Machine-learning estimates for known or invented materials (not first-principles results).

AsLa₃O₂₁RhTi₉(110) slab in Pm | ML-r2SCAN+U | ionization energy: 4.16 eV
amorphous Sb63La16Se21 | ML-r2SCAN+rVV10 (remark: a learned potential made the glass) | Young's modulus: 35.7 GPa
Ir(001) in contact with MgWO₄(1̄11) | ML-r2SCAN+rVV10 with HSE06 band edges | electron barrier: 1.34 eV
Ta(110) in contact with YAlO₃(010) | ML-r2SCAN+rVV10 with HSE06 band edges | electron barrier: 3.38 eV